Estimates, from a fitted model

For each compound: ML-estimated thermal conductivity [W/(m K)]; ML-estimated formation energy [eV per atom]; ML-estimated Debye temperature [kelvins]; ML-estimated compression modulus [GPa]; ML-estimated volume per atom [Å³]
CsBaF3 = 1.55 -3.64 220 37 23.5
Cs2BaN4O12 = 0.92 -1.09 200 20 16.50
Na3SrDy2Bi3O10 = 1.03 -2.27 300 61 15.60
AlAs0.05Sb0.95 = 25.1 -0.27 300 57 28.6
Sn0.08Te0.1Pb0.9Se0.92 = 0.96 -0.48 170 50 29.1
Cs3Li2Cl5 = 0.62 -2.23 190 19 29.9
Sm2Mn14Co3 = 3.39 -0.10 350 100 14.42
YbEu0.01Fe0.99P = 4.49 -1.02 310 110 16.29
CsPr2BrO6 = 1.00 -2.24 280 61 17.45
SmBiSe3 (Pnma) = 0.62 -1.19 200 53 26.9
IPbS3SbSr = 0.53 -0.99 180 27 28.5
Rb2TiO3 (C2/c) = 1.54 -2.65 280 45 18.76
YB2Ru2 = 24.6 -0.55 390 180 13.92
Ba0.02BrFSr0.98 (P4/nmm) = 1.45 -3.41 250 49 22.0
LiTbGe (F-43m) = 2.88 -0.76 340 65 20.5
ZrCdO3 = 5.2 -2.81 430 160 12.91